| Crystal | Method | Remark | Average number of nearest neighbors per atom |
|---|---|---|---|
| amorphous Ti43Nb36Si21 | ML-r2SCAN meta-GGA | a learned potential made the glass | 12.3 |
| Fe60B25C10Co5 metallic glass | ML-r2SCAN meta-GGA | a learned potential made the glass | 11.5 |